Values estimated by a neural network for known or invented materials (not simulated directly).

| crystal | method | interface dipole [eV] |
|---|---|---|
| Fm-3m CaS(100) on I4/mmm La2O2Te(103), fit 4 | ML-r2SCAN+rVV10 | -0.10 |
| CuSbS2(001) (Pnma) deposited on Cu2WS4(001) (I-42m) | ML-r2SCAN+rVV10 | 0.22 |
| SrZrN2(10-14) (R-3m) deposited on Al2O3(0001) (R-3c) | ML-r2SCAN+rVV10 | -0.76 |
| Fd-3m MgAl2O4(100) on P42/mnm GeO2(110) | ML-r2SCAN+rVV10 | -0.37 |